Cs3TaH8 [Cm]
functional: ML-r2SCAN + spin-orbit coupling
conduction-band spin-splitting coefficient α: 0.0946 eV Å

Sr9Ge4O [I4/m]
functional: ML-r2SCAN
optical reflectivity at photon energies below Eg: 0.340